A fitted model's guesses for possibly hypothetical materials:

Formula; Symmetry; System; Method; Remark; Result
cubic K6Na2Cr3AgF18; #225; -; ML-r2SCAN+U; -; incompressibility 49 GPa
ScNi2/diamond (001) contact; -; -; ML-r2SCAN with HSE06 band edges; this method failed a lab check; electron injection barrier 4.0 eV
a-W43Te57; -; -; ML-r2SCAN+rVV10; a learned potential made the glass; mass density ρm 9.0 g/cm³
Fm-3m Cu(110) on Fm-3m BaF2(110); -; -; ML-r2SCAN+rVV10 with HSE06 band edges; this method failed a lab check; electron injection barrier 2.9 eV
hexagonal ScCoO3; #194; Ni on the Co site; an ML model of the study of a defect (r2SCAN, against HSE06's band edges, with one trapped carrier's self-interaction removed); further charges may be stable; defect formation energy at mid-gap under the most favorable growth conditions 0.4 eV
spinel magnesium scandium sulfide; -; Co on the Mg site; ML-r2SCAN with HSE06 band edges; further charges may be stable; acceptor ionization energy (0/−) 2.4 eV
orthorhombic Y2O2Te (yttrium oxytelluride); #62; -; ML-r2SCAN; -; high-frequency dielectric constant ε∞ 6.2
K0.5Na0.5TaO3/CaZr0.25Ti0.75O3 heterostructure (substrate: SrTiO3(001)); -; -; an ML model of a dielectric-dependent hybrid + SOC; this method failed a lab check; band offset CBM(CaZr0.25Ti0.75O3) − CBM(K0.5Na0.5TaO3) 0.2 eV